Surrogate-model predictions

rock-salt NbN(100)/rhombohedral Bi(01-12); estimated r2SCAN+rVV10; work of separation per unit area: 0.98 J m⁻²
tetragonal La2O2Te(102)/cubic NaCl(100); estimated r2SCAN+rVV10; work of separation per unit area: 0.6 J m⁻²
P63/mmc Sr(10-10) on I4/mmm RbAgO(110); estimated r2SCAN+rVV10 (remark: this method failed a lab check: work of separation); work of separation per unit area: 0.75 J m⁻²
sulvanite-type Cu3TaTe4(110)/orthorhombic Ag2SeO4(011); estimated r2SCAN+rVV10; work of separation per unit area: 0.73 J m⁻²
hexagonal V2AlC(0001)/rhombohedral AlF3(0001); estimated r2SCAN+rVV10 (remark: this method failed a lab check: work of separation); work of separation per unit area: 1.86 J m⁻²
face-centered cubic Rh(111)/orthorhombic Cu2GeTe3(101); estimated r2SCAN+rVV10; work of separation per unit area: 2.46 J m⁻²
delafossite PtCoO2(0001)/cubic ZnTe(111)A; estimated r2SCAN+rVV10 (remark: this method failed a lab check: work of separation); work of separation per unit area: 2.57 J m⁻²
face-centered cubic Rh(100)/SiO2(001) (I-42d); estimated r2SCAN+rVV10 (remark: this method failed a lab check: work of separation); work of separation per unit area: 2.02 J m⁻²
W2C(111)/Au(001) interface; estimated r2SCAN+rVV10 (remark: this method has passed no lab check, and failed one on pairs that react); interface separation energy: 3.03 J m⁻²
Pm-3m FeCo(110) on P63/m Ti3Se4(10-10); estimated r2SCAN+rVV10; work of separation per unit area: 2.06 J m⁻²
orthorhombic AuSn4(010)/trigonal Ta2C(10-10); estimated r2SCAN+rVV10; work of separation per unit area: 3.06 J m⁻²
rutile-type IrO2(110)/tetragonal FeGa3(001); estimated r2SCAN+rVV10 (remark: this method failed a lab check: work of separation); work of separation per unit area: 2.76 J m⁻²
cubic BaNbO3(100)/rutile-type RuO2(100); estimated r2SCAN+rVV10; work of separation per unit area: 2.94 J m⁻²
P63/mmc Ti(10-10) on Pm-3m Ca3SnO(110); estimated r2SCAN+rVV10 (remark: this method failed a lab check: work of separation); work of separation per unit area: 1.67 J m⁻²
hexagonal NbN(10-10)/rhombohedral SrCN2(11-20); estimated r2SCAN+rVV10 (remark: this method failed a lab check: work of separation); work of separation per unit area: 0.93 J m⁻²
monoclinic HfS3(001)/cubic Li2S(110); estimated r2SCAN+rVV10; work of separation per unit area: 0.27 J m⁻²
cubic GaN(100)/orthorhombic Rb2P3(111); estimated r2SCAN+rVV10; work of separation per unit area: 1.18 J m⁻²
cubic TmAu(110)/tetragonal Ba2SnO4(001); estimated r2SCAN+rVV10 (remark: this method failed a lab check: work of separation); work of separation per unit area: 1.03 J m⁻²
orthorhombic Mo2C(111)/orthorhombic Au2O3(010); estimated r2SCAN+rVV10 (remark: this method failed a lab check: work of separation); work of separation per unit area: 4.85 J m⁻²
3C-Ag(100)/hexagonal WN(10-12); estimated r2SCAN+rVV10; work of separation per unit area: 3.06 J m⁻²
bct In(110)/cubic LaRh2(111); estimated r2SCAN+rVV10; work of separation per unit area: 2.63 J m⁻²
Cmc21 Mg2PN3(100) on P63/mmc BaNiO3(10-10); estimated r2SCAN+rVV10; work of separation per unit area: 1.17 J m⁻²
tetragonal LaOBr(001)/cubic PbTe(100); estimated r2SCAN+rVV10; work of separation per unit area: 0.23 J m⁻²
hexagonal Ru(10-11)/tetragonal LaOBr(001); estimated r2SCAN+rVV10 (remark: this method failed a lab check: work of separation); work of separation per unit area: 0.57 J m⁻²